Neural-network predictions for possibly hypothetical materials (not first-principles results)

With ML-r2SCAN with HSE06's shift, we obtain for S$_{61}$Sb$_{39}$ glass (remark: a learned potential made the glass; this method failed a lab check) a predicted E$_g$ (Tauc) of 1.86 eV.
Calculations on CrDyGeO$_5$ (#33) with ML-DFT (r2SCAN) yield an average electron effective mass of 1.76 m_0.
Calculations on Ag$_5$AlSc$_6$ (#65) with ML-DFT (r2SCAN) yield a B$_0$ of 87 GPa.
Calculations on Au$_2$Ga$_2$SSe$_3$ (#5) with ML-DFT (r2SCAN) yield an effective mass (holes) of 0.72 m_0.
Calculations on Si$_{0.37}$P$_{0.28}$Ti$_{0.22}$B$_{0.13}$O$_{2.075}$ glass with ML-DFT (r2SCAN) (remark: a learned potential made the glass) yield a zero-frequency dielectric constant of 6.13.
With ML-hybrid DFT (HSE06), we obtain for a silver antisite on the barium site in AgAlBa$_2$Te$_4$ (#121) (remark: further charges may be stable) a trap level E$_t$ − E$_v$ (+/0) of 0.01 eV.
With ML-DFT (r2SCAN), we obtain for Ge$_2$Na$_2$O$_5$ (010) (#37) an ionization energy of 5.43 eV.
Calculations on the tellurium vacancy in CaMnSc$_2$Te$_5$ (#115) with ML-hybrid DFT (HSE06) (remark: further charges may be stable) yield an acceptor ionization energy (0/-) of 1.41 eV.
With ML-r2SCAN+rVV10, we obtain for amorphous Si86Ba14 oxide (remark: a learned potential made the glass) a modulus of elasticity in tension of 58 GPa.
With ML-r2SCAN+rVV10, we obtain for a neutral Pb vacancy in K4Co2SnPb5S8 (R-3m) (Pb-rich) a defect formation energy of 1.38 eV.
Calculations on amorphous Al82Ta18 oxide with ML-r2SCAN+rVV10 (remark: a learned potential made the glass) yield a modulus of elasticity in tension of 148 GPa.
Calculations on the GaSb/Al$_x$Ga$_{1-x}$Sb (x = 0.875) interface (substrate: In$_{0.125}$Al$_{0.875}$Sb(001)) with ML-HSE06 + spin-orbit coupling (remark: this method failed a lab check) yield an E$_v$(GaSb) - E$_v$(Al$_{0.875}$Ga$_{0.125}$Sb) of 0.46 eV.
With ML-DFT (r2SCAN), we obtain for GaHf$_2$V$_2$ (#12) a ΔH$_f$ of -0.20 eV atom⁻¹.
Calculations on Zr$_{0.79}$La$_{0.21}$O$_{1.895}$ glass with ML-r2SCAN with HSE06's shift (remark: a learned potential made the glass; this method failed a lab check) yield a predicted E$_g$ (Tauc) of 5.17 eV.
With ML-r2SCAN with HSE06 band edges, we obtain for the nitrogen vacancy in C$_{10}$H$_7$BrClNO (#2) (in the growth that favours it most) (remark: further charges may be stable) a formation energy (E$_F$ = E$_g$/2) of 1.69 eV.
Calculations on BInIr$_2$Pd$_6$Sr$_6$ (#2) with ML-DFT (r2SCAN) yield a modulus of rigidity (G) of 24.9 GPa.
Calculations on CaInKS$_4$Zn (#7) with ML-DFT (r2SCAN) yield a static dielectric constant ε$_0$ of 8.7.
Calculations on LaSe$_{14}$Ta$_3$W$_3$Zr (#2) with ML-r2SCAN+rVV10 yield a predicted electronic band gap of 0.69 eV.
With ML-RPBE, we obtain for CoY$_3$ (010) (#62) an E$_{ads}$ of OH (RPBE) of -2.43 eV.
Calculations on fluorine replacing sulfur in IrS$_2$ (#62) with ML-DD-RSH-CAM (remark: further charges may be stable) yield an acceptor ionization energy (0/-) of 0.98 eV.
Calculations on N$_2$O$_5$Zr (#205) with ML-DFT (r2SCAN) yield a static dielectric constant ε$_0$ of 10.1.
With ML-HSE06 + spin-orbit coupling, we obtain for the InP/Si$_{1-x}$Ge$_x$ (x = 0.8125) interface (substrate: In$_{0.3125}$Ga$_{0.6875}$As$_{0.9375}$P$_{0.0625}$(001)) (remark: this method failed a lab check) an E$_c$(Si$_{0.1875}$Ge$_{0.8125}$) - E$_c$(InP) of -0.01 eV.
With an ML model of a learned potential, we obtain for amorphous As19Sb15Ge10Se48Te8 a dens. of 4.67 g/cm³.
With ML-DFT (r2SCAN), we obtain for O$_6$PuS (#12) (remark: without LO-TO splitting) an ω$_{max}$(Γ) of 1218 cm⁻¹.
Calculations on SrCaY4Te8 (P-3) with ML-DFT (r2SCAN) yield a r2SCAN-calculated ε$_{inf}$ of 6.96.
Calculations on O$_6$Pt$_2$SiTi (#160) with ML-hybrid DFT (HSE06) (remark: without LO-TO splitting) yield an ω$_{max}$(Γ) of 886 cm⁻¹.
Calculations on the Cr–Li antisite pair in Cr$_2$LiO$_8$Sc (#119) (charge: 0) with ML-DFT (r2SCAN) yield an energy cost of swapping two nearby atoms of 3.33 eV.
Calculations on Mo$_{11}$RuSi$_{24}$ (#1) with ML-DFT (r2SCAN) yield a B$_0$ of 208 GPa.
With ML-r2SCAN+rVV10, we obtain for the neutral titanium vacancy in InTe$_2$Ti (#122) (Ti-rich) a defect formation energy of 0.81 eV.
Calculations on Ru$_3$V (110) (#221) with ML-DFT (r2SCAN) yield an E$_{vac}$ − E$_F$ of 4.38 eV.
With ML-r2SCAN+rVV10, we obtain for BaGeSe$_4$Si (110) (#11) (from the bulk band edges) an ionization energy of 5.56 eV.
With ML-hybrid DFT (HSE06), we obtain for Ge$_{19}$Sb$_{21}$Se$_{60}$ glass (remark: a learned potential made the glass) a predicted E$_g$ excluding tail states of 2.05 eV.